Formula & Theory & Interfacial energy [J/m2] \\
\hline
AlAs (001)/LaNi3 interface & ML-r²SCAN & -0.60 \\